Estimates, from a fitted model

Example 2.3. Lu₀.₄₇Tm₀.₅₃VO₄ has an ML-estimated forbidden gap of 3.60 eV.
Example 2.3. BaF₁.₈Cl₀.₂ has an ML-estimated forbidden gap of 8.73 eV.
Example 2.3. LaAs2SbO8 has an ML-estimated forbidden gap of 3.48 eV.
Example 2.3. Sb₂S₂.₇₆Se₀.₂₄ has an ML-estimated forbidden gap of 1.56 eV.
Example 2.3. tetragonal IrTiSr₂O₆ (I4/m) has an ML-estimated forbidden gap of 1.31 eV.
Example 2.3. monoclinic Rb₂KRhC₆N₆ (P2₁/c) has an ML-estimated forbidden gap of 6.85 eV.
Example 2.3. AgAuO2 has an ML-estimated forbidden gap of 1.48 eV.
Example 2.3. Ca₃Na₂S₃O₁₀ has an ML-estimated forbidden gap of 8.69 eV.
Example 2.3. rhombohedral Nd₄Si₃S₆O₆ (R3̄) has an ML-estimated forbidden gap of 4.10 eV.
Example 2.3. CP3N2Br0.15Cl12.85 has an ML-estimated forbidden gap of 4.17 eV.
Example 2.3. Tb₀.₀₆Dy₀.₉₄Al₃O₆ has an ML-estimated forbidden gap of 7.41 eV.
Example 2.3. FeInLiTe₃ has an ML-estimated forbidden gap of 0.29 eV.
Example 2.3. P₀.₃₈As₀.₆₂ has an ML-estimated forbidden gap of 1.00 eV.
Example 2.3. Ba₃GeSe₅ has an ML-estimated forbidden gap of 2.15 eV.
Example 2.3. TbFeS3 has an ML-estimated forbidden gap of 1.40 eV.
Example 2.3. Mg0.33Ga1.67O3 has an ML-estimated forbidden gap of 5.30 eV.